A machine-learned model estimated all of the following values to approximate the stated functional; they are not calculations or measurements. Some random noise has been added.

Entry for a substitutional calcium dopant neighboring a substitutional aluminum dopant in Si: ML-estimated hybrid DFT (HSE06) binding energy of the complex (energy released on pairing) for neutral defects = 1.29 eV.
The entry for the Fe_i defect held at the vacancy-centred P2V cluster in diamond cubic Si (Fd-3m) records the ML-estimated hybrid DFT (HSE06) neutral-interstitial binding energy as about 3.8 eV.
The ML-estimated hybrid DFT (HSE06) functional places the binding energy (positive if they attract) (between neutral defects) for the carbon–fluorine complex (C(Si)–F(Si)) in zinc-blende Si₀.₅Ge₀.₅ (No. 216, atomically ordered alloy) at 0.48 eV.
Q: What is the ML-estimated hybrid DFT (HSE06) association energy (> 0 is attractive) for neutral pair from neutral constituents for interstitial Na adjacent to interstitial Sc in diamond cubic Si? A: 1.09 eV.
The table lists the ML-estimated hybrid DFT (HSE06) Eb for neutral defects (energy released on pairing) for a nearest-neighbor S_Si–Cl_Si pair in Si as 2.67 eV.
